ML estimates for materials that may not exist:

VTe2/single-layer PtS2 junction by ML-r2SCAN+rVV10 with HSE06 band edges (remark: this method failed a lab check) -> Schottky barrier Φn 0.7 eV
Tl (0001)/single-layer ZrSe2 junction by ML-r2SCAN+rVV10 with HSE06 band edges (remark: this method failed a lab check) -> Schottky barrier Φn 0.2 eV
monolayer arsenene on TiC(100) by ML-r2SCAN+rVV10 with HSE06 band edges (remark: this method failed a lab check) -> Schottky barrier Φn 0.7 eV
PtTe/single-layer WSSe (S side down) junction by ML-r2SCAN+rVV10 with HSE06 band edges (remark: this method failed a lab check) -> Schottky barrier Φn 0.8 eV
Td-MoTe2/single-layer PtS2 junction by ML-r2SCAN+rVV10 with HSE06 band edges (remark: this method failed a lab check) -> Schottky barrier Φn 0.7 eV
graphite/single-layer MoS2 junction by ML-r2SCAN+rVV10 with HSE06 band edges (remark: this method failed a lab check) -> Schottky barrier Φn 0.4 eV
Au (100)/single-layer WSSe (Se side down) junction by ML-r2SCAN+rVV10 with HSE06 band edges (remark: this method failed a lab check) -> Schottky barrier Φn 1.1 eV
Pd (111)/single-layer Bi2Te3 junction by ML-r2SCAN+rVV10 with HSE06 band edges (remark: this method failed a lab check) -> Schottky barrier Φn -0.4 eV
monolayer WSi2N4 on In(101) by ML-r2SCAN+rVV10 with HSE06 band edges (remark: this method failed a lab check) -> Schottky barrier Φn 0.8 eV
Cd (0001)/single-layer BiOCl junction by ML-r2SCAN+rVV10 with HSE06 band edges (remark: this method failed a lab check) -> Schottky barrier Φn -0.4 eV
NiSi2 (111)/single-layer antimonene junction by ML-r2SCAN+rVV10 with HSE06 band edges (remark: this method failed a lab check) -> Schottky barrier Φn 0.9 eV
VN (100)/single-layer BiOI junction by ML-r2SCAN+rVV10 with HSE06 band edges (remark: this method failed a lab check) -> Schottky barrier Φn -0.5 eV
1T-TaS2/single-layer Bi2Te3 junction by ML-r2SCAN+rVV10 with HSE06 band edges (remark: this method failed a lab check) -> Schottky barrier Φn 0.1 eV
Pt3Sn (111)/single-layer ZrS3 junction by ML-r2SCAN+rVV10 with HSE06 band edges (remark: this method failed a lab check) -> Schottky barrier Φn 0.2 eV
TiN (110)/single-layer BiOCl junction by ML-r2SCAN+rVV10 with HSE06 band edges (remark: this method failed a lab check) -> Schottky barrier Φn -0.4 eV
Td-MoTe2/single-layer phosphorene junction by ML-r2SCAN+rVV10 with HSE06 band edges (remark: this method failed a lab check) -> Schottky barrier Φn 0.9 eV